CaGeTe2 [R-3m] | ML-r2SCAN+rVV10 | speed of sound (transverse waves) 2.41 km/s
NaPr(SO<sub>4</sub>)<sub>2</sub> [No. 2] | ML-r2SCAN meta-GGA | speed of sound (transverse waves) 2.81 km/s
MnGa3Cu [I4/mmm] | ML-r2SCAN meta-GGA | speed of sound (transverse waves) 2.58 km/s
Y<sub>11</sub>Sn<sub>2</sub>BiTe<sub>8</sub>Se<sub>2</sub> [No. 12] | ML-r2SCAN+rVV10 | speed of sound (transverse waves) 2.41 km/s
LaTe<sub>2</sub>Ir<sub>4</sub> [No. 139] | ML-r2SCAN meta-GGA | speed of sound (transverse waves) 1.86 km/s
Ba<sub>8</sub>IrAl<sub>2</sub> [No. 12] | ML-r2SCAN meta-GGA | speed of sound (transverse waves) 1.26 km/s
Ga4Co9IrW [P-62m] | ML-r2SCAN meta-GGA | speed of sound (transverse waves) 2.63 km/s
Cd<sub>2</sub>BeO<sub>3</sub> [No. 36] | ML-r2SCAN+U | speed of sound (transverse waves) 2.50 km/s